crystal & space group & system & theory & result \\
\hline
ZnGa2O4 & #62 & temperature: 300 & ML-r²SCAN & isotropic average of the lattice thermal conductivity tensor at 300 K without isotopic disorder (phonon Boltzmann equation, r2SCAN meta-GGA) 6.4 W m-1 K-1 \\
BeTa2O6 & #62 & - & ML-r²SCAN & estimated VBM–CBM gap 3.85 eV \\